Predictions of a model fitted to DFT for known or invented materials (not calculations):

When C13H8ClMgO4 in P-3m1 is calculated with ML-r2SCAN+rVV10, the CBM effective mass is 4 m_0. When In2S2Te in P-3m1, no. 164 is calculated with ML-r2SCAN+rVV10, the CBM effective mass is 0.22 m_0. When BO28PTi6V8 in P1, no. 1 is calculated with ML-r2SCAN+U, the CBM effective mass is 8 m_0. We ran ML-HSE06 with spin-orbit coupling where it matters, over all directions on Al7Te10 in R32, no. 155 and found that its CBM effective mass is 1.1 m_0. When CdCe3InS7 in I41/amd, no. 141 is calculated with ML-r2SCAN, the CBM effective mass is 5 m_0. When Bi2WO7 in Pc is calculated with ML-r2SCAN, the CBM effective mass is 1.3 m_0. When C2CaCdO6 in R-3, no. 148 is calculated with ML-r2SCAN, the CBM effective mass is 0.8 m_0. We ran ML-r2SCAN+rVV10 on CaYAlSe4 in P21/m and found that its CBM effective mass is 0.5 m_0. We ran ML-r2SCAN on F6MgNaSr in C2/m, no. 12 and found that its CBM effective mass is 14 m_0. When Cl5CsMgZn in C2/c, no. 15 is calculated with ML-r2SCAN+rVV10, the CBM effective mass is 0.4 m_0. We ran ML-r2SCAN on BaLiO3Tl in P21/m, no. 11 and found that its CBM effective mass is 0.4 m_0. When CaCoRuO6 in F222 is calculated with ML-r2SCAN+U, the CBM effective mass is 4 m_0. When C2H8ClN5O in P-1, no. 2 is calculated with ML-r2SCAN+rVV10, the CBM effective mass is 5 m_0. When CdBeS2 in P-4m2 is calculated with ML-r2SCAN, the CBM effective mass is 0.27 m_0. We ran ML-r2SCAN+rVV10 on BrGdHI in Cm, no. 8 and found that its CBM effective mass is 13 m_0. We ran ML-r2SCAN on AsF6Mg in P-31c, no. 163 and found that its CBM effective mass is 5 m_0. When Bi4SnS7 in P-3m1 is calculated with ML-r2SCAN, the CBM effective mass is 0.3 m_0. We ran ML-r2SCAN on Fr3CuF6 in R-3m and found that its CBM effective mass is 27 m_0. When Cs2Ga6Ge3Se14 in P-3m1, no. 164 is calculated with ML-r2SCAN+rVV10, the CBM effective mass is 0.3 m_0. When B14F2H12MgO6 in P21/c, no. 14 is calculated with ML-r2SCAN+rVV10, the CBM effective mass is 4 m_0. When Cl4CsInMn in P21/m, no. 11 is calculated with ML-r2SCAN+U+rVV10, the CBM effective mass is 1.2 m_0. We ran ML-r2SCAN+U on Al4Cr2Ni3O12 in C2/m, no. 12 and found that its CBM effective mass is 8 m_0. We ran ML-r2SCAN+rVV10 on Rb2SrCl4 in I4/mmm and found that its CBM effective mass is 0.5 m_0. When potassium tetraoxorhenate(VII) in P42/mnm, no. 136 is calculated with ML-r2SCAN, the CBM effective mass is 5 m_0. We ran ML-r2SCAN on rubidium fluoroberyllate in Pnma, no. 62 and found that its CBM effective mass is 0.5 m_0. When Li3O6SbZn2 in C2/m, no. 12 is calculated with ML-r2SCAN, the CBM effective mass is 0.4 m_0. When C2CsI8KO4 in C2/c, no. 15 is calculated with ML-r2SCAN, the CBM effective mass is 1.4 m_0. We ran ML-r2SCAN+rVV10 on Ag2Cl6SnZn in P1, no. 1 and found that its CBM effective mass is 1.1 m_0. We ran ML-r2SCAN+rVV10 on AsCs12P3Te12 in P-1, no. 2 and found that its CBM effective mass is 2.2 m_0. When AgCrF4 in Cmmm, no. 65 is calculated with ML-r2SCAN+U, the CBM effective mass is 1.3 m_0. When CeNiO2S in P4mm, no. 99 is calculated with ML-r2SCAN, the CBM effective mass is 18 m_0. When ClFGe8H15O4Sb in P1, no. 1 is calculated with ML-r2SCAN+rVV10, the CBM effective mass is 1.6 m_0.